# Learned estimates of DFT results for known or invented materials (not calculations)

ML-r2SCAN+rVV10 with HSE06 band edges gives the defect chalcopyrite ZnAl2Se4(100)/tetragonal Sr3Ti2O7(001) interface a valence-band offset (film minus the substrate) of -2.01 eV.

ML-r2SCAN+rVV10 with HSE06 band edges predicts that P-4m2 InGaP2(112) [zincblende (110)] on Pm-3m Mg3NF3(100) has a valence-band offset (film minus the substrate) of 1.85 eV.

ML-r2SCAN+rVV10 with HSE06 band edges predicts that Fm-3m LiI(100) on F-43m GaAs(110) has a valence-band offset (film minus the substrate) of -1.48 eV.

ML-r2SCAN+rVV10 with HSE06 band edges gives the trigonal MgI2(0001)/rhombohedral Sb2TeSe2(0001) interface a valence-band offset (film minus the substrate) of -1.78 eV.

ML-r2SCAN+rVV10 with HSE06 band edges predicts that the cubic K2O(111)/rhombohedral CdCN2(11-20) interface has a valence-band offset (film minus the substrate) of 0.51 eV.

ML-r2SCAN+rVV10 with HSE06 band edges gives the orthorhombic Na2S5(110)/rhombohedral Bi2Te2Se(0001) interface a valence-band offset (film minus the substrate) of -0.07 eV.

ML-r2SCAN+rVV10 with HSE06 band edges predicts that the pyrochlore Ca2Ta2O7(110)/cubic Si(110) interface has a valence-band offset (film minus the substrate) of -2.19 eV.

ML-r2SCAN+rVV10 with HSE06 band edges gives the orthorhombic Gd3NbO7(100)/hexagonal BaNiO3(11-20) interface (remark: 4f levels left out) a valence-band offset (film minus the substrate) of 0.59 eV.

ML-r2SCAN+rVV10 with HSE06 band edges gives the trigonal GeO2(01-11)/TiSi2-type RuAl2(101) interface a valence-band offset (film minus the substrate) of -4.73 eV.

ML-r2SCAN+rVV10 with HSE06 band edges gives the orthorhombic MgSiN2(010)/cubic KBr(100) interface a valence-band offset (film minus the substrate) of 1.04 eV.

ML-r2SCAN+rVV10 with HSE06 band edges predicts that C2/c LaNbO4(22-1) on P-3m1 CaMg2As2(10-11), fit 2 has a valence-band offset (film minus the substrate) of -3.82 eV.

ML-r2SCAN+rVV10 with HSE06 band edges gives the cubic BaS(100)/cubic AlP(110) interface a valence-band offset (film minus the substrate) of -0.60 eV.

ML-r2SCAN+rVV10 with HSE06 band edges predicts that the tetragonal BaMoO4(001)/cubic BaSnO3(100) interface has a valence-band offset (film minus the substrate) of -1.40 eV.

ML-r2SCAN+rVV10 with HSE06 band edges predicts that the ilmenite-type CaSnO3(0001)/orthorhombic Ca3AsN(100) interface has a valence-band offset (film minus the substrate) of -4.46 eV.

ML-r2SCAN+rVV10 with HSE06 band edges predicts that the cubic Mg2Ge(111)/cubic PtP2(100) interface has a valence-band offset (film minus the substrate) of 0.35 eV.

ML-r2SCAN+rVV10 with HSE06 band edges predicts that the cubic PbTe(100)/cubic La2Hf2O7(110) interface has a valence-band offset (film minus the substrate) of 2.56 eV.